Output of a DFT surrogate for possibly hypothetical materials (not first-principles results):

According to ML-r2SCAN+rVV10, Fm-3m ScSe(100) on P-4m2 AlGaAs2(112) [zincblende (110)] (remark: this method failed a lab check) has a work of separation (WoS) of 0.9 J m⁻².
At the ML-r2SCAN+rVV10 level, Rb2O(111) on a BaAl2O4(0001) substrate (remark: this method failed a lab check) shows a work of separation (WoS) of 1.6 J m⁻².
At the ML-r2SCAN+rVV10 level, Sr3BiN(110) on a BAs(110) substrate (remark: this method failed a lab check) shows a work of separation (WoS) of 0.7 J m⁻².
According to ML-r2SCAN+rVV10, cubic C(111) on a LiGa(111) substrate (remark: this method failed a lab check) has a work of separation (WoS) of 3.3 J m⁻².
According to ML-r2SCAN+rVV10, Pnma Ca3SiO(001) on P63mc CdS(11-20) (remark: this method failed a lab check) has a work of separation (WoS) of 1.4 J m⁻².
According to ML-r2SCAN+rVV10, TiS2(0001) on a Li2Te(111) substrate (remark: this method failed a lab check) has a work of separation (WoS) of 0.4 J m⁻².
According to ML-r2SCAN+rVV10, RbF(100) on a GdAlO3(100) substrate (remark: this method failed a lab check) has a work of separation (WoS) of 0.8 J m⁻².
According to ML-r2SCAN+rVV10, cubic NbN(100) on an Al(100) substrate, lattice match 2 (remark: this method failed a lab check) has a work of separation (WoS) of 1.6 J m⁻².